A fitted model's guesses for materials that may not exist (not simulated directly).

| compound | space group | functional | n<sub>c</sub>(589 nm) |
|---|---|---|---|
| Cr<sub>2</sub>PdO<sub>8</sub> | P-3m1, trigonal | ML-r2SCAN+rVV10 shifted to the HSE06 gap | 2.72 |